A fitted model's guesses for known or invented materials (not calculations):

compound & symmetry & functional & shear modulus [GPa] \\
\hline
C$_{17}$H$_{15}$N$_2$O$_3$P & P$\bar{1}$ & ML-r²SCAN+rVV10 & 5.4 \\
LaMg$_{14}$Mo$_3$N$_{19}$ & P31m & ML-r2SCAN & 58 \\
LiAlGeS$_4$ & P4$_3$22 & ML-r2SCAN & 30.1 \\
Sr$_9$La$_{16}$In$_3$Pd$_8$ & P2/m & ML-r2SCAN & 13.7 \\